Rough figures, taken from calculations and perturbed at random

## monoclinic HfO2 (P21/c), Ba on Hf's site next to Y on Hf's site
approximate HSE results
remark: the host may rearrange around Ba_Hf–Y_Hf(+2); Ba_Hf–Y_Hf(0) has rearranged away from the named sites; the host may rearrange around Ba_Hf–Y_Hf(0)
transition level ε(+2/0) measured from the VBM: 0.05 eV